Estimates from a network trained on simulations for real and hypothetical materials (not calculations)

Calculations on ScInTe2 (scandium indium telluride) (space group R3m) with ML-r²SCAN+rVV10 yield an average speed of sound of 2.07 km/s.
With ML-HSE, we obtain for LiYW2O8 (lithium yttrium tungsten oxide) (space group P1) an electronic part of the polarisability (αel) of 17.0 Å³ per formula unit.
Calculations on LiLa2Si3 (lithium lanthanum silicide) (space group Fddd) with ML-r²SCAN yield an electrical resistivity times electron MFP of 60.3 ×10⁻¹⁶ Ω m².
With ML-r²SCAN+rVV10 shifted to the HSE06 gap, we obtain for Mg2As2S5 (space group Ima2) a refractive index at 589 nm of 3.17.